Machine-learning estimates, not calculations

hexagonal scandium diboride (101̄1)/cubic Cu₃Au(110) interface by ML-estimated r²SCAN+rVV10 → ideal work of separation (W_sep) 3.23 J/m^2